All values below are estimates from a machine-learned model of what the named method would give, not calculations or measurements. Some random noise has been added.

Using estimated DFT (r2SCAN), we find that the segregation energy (dopant energy at the best interface site minus that inside the semiconductor) for a substitutional As atom at the junction of Au and SiGe(100) (remark: an idealized interface) is -1.1 eV.
In the case of one Ti atom in an interstitial position at the interface between Hf$_3$Si$_2$ and Ge(111) (remark: an idealized interface), the segregation energy per atom (most stable interface position minus a position inside the semiconductor) from estimated DFT (r2SCAN) is -2.9 eV.
In estimated DFT (r2SCAN), the segregation energy (final minus initial energy as the dopant leaves the semiconductor interior for the best interface site) associated with the Al_i defect at the interface of Si(100) with an overlayer of YGa$_2$ (relaxed from COD 1523117) (remark: an idealized interface) is -2.1 eV.
In estimated DFT (r2SCAN), the best-site segregation energy (interface minus semiconductor interior) associated with a single Zn atom replacing Si at the Si(100) face beneath a layer of GdSi$_2$ (remark: an idealized interface) is -2.56 eV.
Based on estimated DFT (r2SCAN), the segregation energy per dopant atom for substitutional Al located at the Si(111)/TiCu$_2$Al (relaxed from COD 1541231) boundary (remark: an idealized interface) is estimated at about -1.3 eV.
For the interfacial segregation energy of substitutional B on the Si site at the interface of YGe on Si(111) (remark: an idealized interface), estimated DFT (r2SCAN) yields -0.8 eV.
The segregation energy (negative when the best interface site is more stable than a site inside the semiconductor) for the Au interstitial at the interface between Yb and Si(100) (remark: an idealized interface), according to estimated DFT (r2SCAN), is -4.43 eV.
For W at an interstitial site at the interface of ZrPt$_3$ (relaxed from COD 1522858) on Si(111) (remark: an idealized interface), the best-site segregation energy expected from estimated DFT (r2SCAN) is -2.0 eV.
The table lists the estimated DFT (r2SCAN) segregation energy (negative when the best interface site is more stable than a site inside the semiconductor) for the C_Si substitutional defect at the interface of alpha-FeSi$_2$ (tetragonal) on SiGe(100) (remark: an idealized interface) as about 0.17 eV.
According to estimated DFT (r2SCAN), the segregation energy per dopant atom for an extra Cl atom between lattice sites where RhSn$_2$ (relaxed from COD 1523795) meets Si(100) (remark: an idealized interface) equals -3.4 eV.
Entry for the Cu_i defect sitting between the Au$_3$Cu film and the Si(100) surface (remark: an idealized interface): estimated DFT (r2SCAN) segregation energy (best interface site versus semiconductor bulk, negative values favour pile-up) = -1.2 eV.
Our estimated DFT (r2SCAN) estimate of the segregation energy per dopant atom for In on the Si sublattice at the interface that Si(111) forms with ZrC (remark: an idealized interface) is -1.12 eV.
For an extra Pd atom between lattice sites at an interface site in the Hf$_5$Si$_3$/Ge(110) stack (remark: an idealized interface), the estimated DFT (r2SCAN) segregation energy per dopant atom is -2.43 eV.
Question: For substitutional N at the boundary between Si(100) and a film of ZrIr$_2$ (relaxed from COD 1522490) (remark: an idealized interface), what is the dopant segregation energy in estimated DFT (r2SCAN)? Answer: -2.3 eV.
When the Pt_i defect at the interface between CoSi (FeSi type) and Si(111) (remark: an idealized interface) is treated with estimated DFT (r2SCAN), the segregation energy (best interface site versus semiconductor bulk, negative values favour pile-up) is -2.2 eV.
The segregation energy for an interface between Pt$_3$In and Si(110) containing Bi substituting for Si (remark: an idealized interface), according to estimated DFT (r2SCAN), is -1.7 eV.
Here the interface segregation energy (referenced to the dopant inside the semiconductor, negative if the best interface site attracts it) for an extra Li atom between lattice sites at the boundary between Si(111) and a film of HfGe (remark: an idealized interface) is given by estimated DFT (r2SCAN) as -0.46 eV.
